Approximate values from a learned model for real and hypothetical materials

ML-r²SCAN+rVV10 gives La4IrAlSe2 (P2/m) a Drude plasma energy ħΩ_p of 2.50 eV.

ML-r2SCAN gives PtCo2Ge2 (I4/mmm) a Drude plasma energy ħΩ_p of 4.01 eV.

ML-r2SCAN gives Ca3CoSc3S8 (R-3m) a Drude plasma energy ħΩ_p of 1.28 eV.

ML-r2SCAN predicts that Hf3Ru4Ge (Pmmm) has a Drude plasma energy ħΩ_p of 1.76 eV.

ML-r²SCAN+rVV10 gives K2In2BiSb (Cm) a Drude plasma energy ħΩ_p of 0.62 eV.

ML-r2SCAN predicts that Y12Ni6Pd (Im-3) has a Drude plasma energy ħΩ_p of 1.68 eV.

ML-r2SCAN predicts that Ba2Cu3Ta4In (C2/m) has a Drude plasma energy ħΩ_p of 2.61 eV.

ML-r2SCAN predicts that Sc4GeSbSe2 (P2/m) has a Drude plasma energy ħΩ_p of 3.59 eV.

ML-r2SCAN predicts that Ca3YAl12Au12 (P21/m) has a Drude plasma energy ħΩ_p of 3.92 eV.

ML-r2SCAN predicts that Ca2ZnS (P2/m) has a Drude plasma energy ħΩ_p of 3.06 eV.

ML-r2SCAN gives Ba4TiAl4Ni2Ag2 (I4/mmm) a Drude plasma energy ħΩ_p of 2.33 eV.

ML-r2SCAN gives KPd4As2 (R-3m) a Drude plasma energy ħΩ_p of 4.27 eV.

ML-r2SCAN predicts that VRh4Zn2Sn (P4/mmm) has a Drude plasma energy ħΩ_p of 2.62 eV.

ML-r2SCAN gives Y2MnPt9 (P4/mmm) a Drude plasma energy ħΩ_p of 4.23 eV.

ML-r2SCAN predicts that Y2ScAu3 (P4/mmm) has a Drude plasma energy ħΩ_p of 5.22 eV.

ML-r2SCAN gives SrPtAuAl5 (Imm2) a Drude plasma energy ħΩ_p of 5.05 eV.